Estimates for ideal, clean interfaces

YGe₃ (021) (Cmcm) grown on Mo (110) (Im3̄m) by surrogate r2SCAN+rVV10 -> work of separation 3.54 J m⁻²
Nb₂GaC (0001) (P6₃/mmc) grown on Pt₂Te₃ (0001) (R3̄m) by surrogate r2SCAN+rVV10 -> work of separation 2.42 J m⁻²
I4/m Ta4N5(100) on P63/mmc BaAgP(10-10) by surrogate r2SCAN+rVV10 (remark: this method failed a lab check: work of separation) -> work of separation 1.02 J m⁻²
PrHg (111) (Pm3̄m) grown on RuSi (110) (P2₁3) by surrogate r2SCAN+rVV10 (remark: this method failed a lab check: work of separation) -> work of separation 3.02 J m⁻²
Y₂C (0001) (R3̄m) grown on GaN (111)A (F4̄3m) by surrogate r2SCAN+rVV10 (remark: this method failed a lab check: work of separation) -> work of separation 3.66 J m⁻²
TaB (010) (Cmcm) grown on TiSi₂ (001) (Cmcm) by surrogate r2SCAN+rVV10 -> work of separation 4.39 J m⁻²
Im-3m Mo(100) on P21/c As2S3(010) by surrogate r2SCAN+rVV10 (remark: this method failed a lab check: work of separation) -> work of separation 2.9 J m⁻²
Fm-3m LaMg3(111) on P63/mmc Cr2AlC(0001) by surrogate r2SCAN+rVV10 -> work of separation 2.98 J m⁻²